Estimates, from a fitted model

# ML-estimated band gap [electron volts]; ML-estimated average volume per atom [Å³ per atom]; ML-estimated thermal conductivity κ [W m⁻¹ K⁻¹]; ML-estimated formation enthalpy [eV/atom]
Cs3Sb0.27Bi1.73Cl9, 3.01 33.4 0.296 -1.6
GaGe3RbS8, 3.13 24.9 0.99 -0.75
In5Se5Br0.4Cl0.6, 1.25 27.0 0.67 -0.65
ClIr3O4, 1.70 13.06 14.6 -0.65
cubic BiGeSe (P213), 0.30 26.7 0.96 -0.26
BeP2Sn, 1.63 19.68 19.3 -0.28
orthorhombic Ag2S4SnTl2 (Ibam), 1.90 24.7 0.391 -0.35
CsDy9Mg4Se18, 2.16 27.9 1.62 -1.9
Sm2Pb2S7, 1.46 23.6 0.76 -1.3
Mo3Na4O12Zn, 3.80 14.57 1.80 -2.1
tetragonal EuH2LaNaS2 (I4/mmm), 1.61 19.71 2.15 -1.6
tetragonal Ag2Se4SnSr (I-42m), 1.22 26.6 0.50 -0.77
Ag3CsCuS4, 1.04 22.4 0.60 -0.41
GeSbInS4, 2.12 24.8 0.92 -0.50
KB3P2S5Se5 (I41/a), 2.91 23.8 1.50 -0.45
LiPr0.9Nd0.1S2, 2.78 21.3 1.38 -2.1